Rough figures, taken from calculations and perturbed at random.

Estimated energy at the As site in the seventh atomic layer of In0.5Ga0.5As relative to the main interface site for In0.5Al0.5As on (001) In0.5Ga0.5As with N substitution for As at the interface (impurity sheet density 1.44×10¹⁴ cm⁻²) (approximate r2SCAN): 0.66 eV.
For Se in place of As or P at the interface of In0.5Ga0.5P on GaAs(001) (1.56×10¹⁴ per cm²), we find the approximate r2SCAN ΔE (substituting for As in bulk GaAs, relative to the main interface site) to be about 0.1 eV.
According to approximate r2SCAN, the interstitial site energy at the interface, referenced to the main interface site for O_i at the Ge/Si(110) heterointerface (impurity sheet density 1.59×10¹⁴ cm⁻²) equals 0.0 eV.
Based on approximate HSE06, the energy change on moving the impurity from the main interface site to a substitutional site in the silicon interior for Ga in place of Ge or Si at the interface of Si on Si0.75Ge0.25(001) (1.66×10¹⁴ per cm²) (remark: the alloy is an ordered stand-in) is estimated at about 0.1 eV.
Density functional theory with approximate r2SCAN puts the energy for In-site substitution in the second In0.25Ga0.75As atomic layer with respect to the main interfacial site for Mg in place of Ga or In at the interface of In0.25Ga0.75As on GaAs(001) (1.56×10¹⁴ per cm²) at 0.2 eV.
For the energy change on moving the impurity from the main interface site to a substitutional site in the silicon interior of Sn in place of Si at the interface of GaP on Si(001) (1.69×10¹⁴ per cm²), approximate HSE06 yields about 0.08 eV.
Within approximate HSE06, the energy change on moving the impurity from the main interface site to a substitutional site in the silicon interior for Si0.5Ge0.5 on (110) Si with P substitution for either Ge or Si at the interface (impurity sheet density 1.19×10¹⁴ cm⁻²) (remark: the alloy is an ordered stand-in) comes to -0.09 eV.
With exchange and correlation described by approximate r2SCAN, the energy at the In site in the seventh atomic layer of InP relative to the main interface site for boron substituted for aluminum or indium at the interface between In0.5Al0.5As and the InP(001) substrate (impurity sheet density 1.43×10¹⁴ cm⁻²) is about 0.14 eV.
The approximate HSE06 number for the energy change on moving the impurity from the main interface site to a substitutional site in the silicon interior of Si0.5Ge0.5 on (001) Si with Ga substitution for either Ge or Si at the interface (impurity sheet density 1.69×10¹⁴ cm⁻²) (remark: the alloy is an ordered stand-in) is about 0.30 eV.
Based on approximate r2SCAN, the ΔE (substituting for Ge in Ge atomic layer 7, with respect to the main interfacial site) for C_Ge at the GaAs/Ge(001) heterointerface (impurity sheet density 1.55×10¹⁴ cm⁻²) is estimated at about 0.3 eV.
Here the ΔE (substituting for Si in bulk Si0.5Ge0.5, relative to the main interface site) for Si0.5Ge0.5 on (111) Si with Pb substitution for either Ge or Si at the interface (impurity sheet density 1.95×10¹⁴ cm⁻²) (remark: the alloy is an ordered stand-in) is given by approximate r2SCAN as 0.1 eV.
Approximate r2SCAN puts the energy of an interstitial in bulk Ge relative to the main interface site for O_i at the Si0.5Ge0.5/Ge(001) heterointerface (impurity sheet density 1.55×10¹⁴ cm⁻²) (remark: the alloy is an ordered stand-in) at about 1.77 eV.
Density functional theory with approximate r2SCAN puts the energy for Ga-site substitution in the second In0.5Ga0.5As atomic layer with respect to the main interfacial site for B in place of Ga or In at the interface of In0.5Ga0.5As on InP(001) (1.43×10¹⁴ per cm²) at about 0.02 eV.
The energy change on moving the impurity from the main interface site to a substitutional site in the germanium interior that approximate r2SCAN assigns to S in place of Ge or Si at the interface of Ge on Si(110) (1.59×10¹⁴ per cm²) is 0.01 eV.
